{"formula": "4H-SiC(0001̄) with a PdSi overlayer", "xc": "ML-r2SCAN with HSE06 band edges", "remark": "this method failed a lab check", "Schottky barrier height for holes [eV]": 1.38}
{"formula": "SrMg₂(SO₄)₃", "sg": "P6₃/m", "xc": "ML-DFT (r2SCAN)", "estimated bandgap volume deformation potential αV [eV]": -4.80}